At the ML-DFT-r2SCAN level, Ca<sub>8</sub>ScPt<sub>2</sub> (C2/m) shows an rms band velocity at the Fermi level of 2.83 ×10⁵ m/s. According to ML-r2SCAN+rVV10, TiNbS<sub>4</sub> (Pm) has an rms band velocity at the Fermi level of 3.29 ×10⁵ m/s. At the ML-DFT-r2SCAN level, YIn<sub>12</sub>CuSn<sub>5</sub>Sb (Cmm2) shows an rms band velocity at the Fermi level of 6.56 ×10⁵ m/s. According to ML-DFT-r2SCAN, V<sub>5</sub>GaN<sub>2</sub> (I4/mcm) has an rms band velocity at the Fermi level of 2.35 ×10⁵ m/s. According to ML-DFT-r2SCAN, La<sub>3</sub>Ce<sub>2</sub>In<sub>16</sub>Cu<sub>3</sub>Pd<sub>5</sub> (Imm2) has an rms band velocity at the Fermi level of 4.20 ×10⁵ m/s. At the ML-DFT-r2SCAN level, Cu<sub>5</sub>Pt<sub>3</sub> (Cmmm) shows an rms band velocity at the Fermi level of 6.58 ×10⁵ m/s. According to ML-DFT-r2SCAN, Y<sub>4</sub>Au<sub>3</sub>Pd (Fd-3m) has an rms band velocity at the Fermi level of 6.37 ×10⁵ m/s. According to ML-DFT-r2SCAN, HfPdZnIn (I-4m2) has an rms band velocity at the Fermi level of 6.12 ×10⁵ m/s. According to ML-r2SCAN+rVV10, SrAuAsSb (P31m) has an rms band velocity at the Fermi level of 5.96 ×10⁵ m/s. According to ML-DFT-r2SCAN, Sr<sub>2</sub>La<sub>3</sub>In<sub>9</sub>Sn<sub>6</sub>Pd<sub>5</sub> (P1) has an rms band velocity at the Fermi level of 4.68 ×10⁵ m/s. According to ML-DFT-r2SCAN, Ag<sub>6</sub>AuPd (P4/mmm) has an rms band velocity at the Fermi level of 11.8 ×10⁵ m/s. According to ML-DFT-r2SCAN, Cu<sub>3</sub>AlSi<sub>2</sub>B<sub>12</sub> (P4<sub>2</sub>/mmc) has an rms band velocity at the Fermi level of 6.55 ×10⁵ m/s. According to ML-DFT-r2SCAN, VMn<sub>3</sub>Ir<sub>12</sub> (P4/mmm) has an rms band velocity at the Fermi level of 3.83 ×10⁵ m/s. According to ML-r2SCAN+rVV10, Ca<sub>5</sub>SbP<sub>2</sub> (I4/mcm) has an rms band velocity at the Fermi level of 2.21 ×10⁵ m/s. According to ML-DFT-r2SCAN, La<sub>2</sub>Al<sub>5</sub>Cu<sub>2</sub>SbPd (I4/mmm) has an rms band velocity at the Fermi level of 5.65 ×10⁵ m/s. According to ML-DFT-r2SCAN, TmHf<sub>7</sub>Ti<sub>4</sub>Fe<sub>20</sub>B<sub>8</sub> (Cmcm) has an rms band velocity at the Fermi level of 2.20 ×10⁵ m/s. According to ML-DFT-r2SCAN, Au4Al3Ga4 (Immm) has an rms band velocity at the Fermi level of 9.5 ×10⁵ m/s. At the ML-DFT-r2SCAN level, CaLa2In2Cu8 (P6mm) shows an rms band velocity at the Fermi level of 3.71 ×10⁵ m/s. At the ML-DFT-r2SCAN level, Mg<sub>2</sub>PdIn<sub>2</sub> (I4<sub>1</sub>/amd) shows an rms band velocity at the Fermi level of 10.2 ×10⁵ m/s. According to ML-DFT-r2SCAN, Sn<sub>13</sub>W<sub>3</sub> (Amm2) has an rms band velocity at the Fermi level of 3.58 ×10⁵ m/s. At the ML-DFT-r2SCAN level, Co<sub>2</sub>GeSbPdRh<sub>2</sub> (P2) shows an rms band velocity at the Fermi level of 3.34 ×10⁵ m/s. At the ML-DFT-r2SCAN level, MgFeAlZn (R3m) shows an rms band velocity at the Fermi level of 4.39 ×10⁵ m/s. According to ML-DFT-r2SCAN, CuPd5As (P4/mmm) has an rms band velocity at the Fermi level of 6.01 ×10⁵ m/s. According to ML-DFT-r2SCAN, SrPt<sub>2</sub>ZnSb (P4/nmm) has an rms band velocity at the Fermi level of 5.87 ×10⁵ m/s. According to ML-DFT-r2SCAN, Ag<sub>3</sub>Ge<sub>3</sub>Al<sub>2</sub> (C2/m) has an rms band velocity at the Fermi level of 8.3 ×10⁵ m/s. At the ML-DFT-r2SCAN level, Ti<sub>6</sub>OsP<sub>2</sub> (P-62m) shows an rms band velocity at the Fermi level of 2.25 ×10⁵ m/s. At the ML-DFT-r2SCAN level, YRh3B4 (P63/m) shows an rms band velocity at the Fermi level of 3.69 ×10⁵ m/s. At the ML-DFT-r2SCAN level, Sc<sub>3</sub>Cu<sub>2</sub>Au<sub>3</sub> (P-62m) shows an rms band velocity at the Fermi level of 3.74 ×10⁵ m/s. At the ML-DFT-r2SCAN level, YAuZn<sub>4</sub> (P-6m2) shows an rms band velocity at the Fermi level of 7.08 ×10⁵ m/s. According to ML-DFT-r2SCAN, CsAgCu<sub>5</sub> (C2) has an rms band velocity at the Fermi level of 6.49 ×10⁵ m/s. At the ML-DFT-r2SCAN level, Ag<sub>6</sub>CeO<sub>8</sub> (P1) shows an rms band velocity at the Fermi level of 1.75 ×10⁵ m/s. According to ML-r2SCAN+U, Co2Cr2O7 (P4/mnc) has an rms band velocity at the Fermi level of 1.13 ×10⁵ m/s.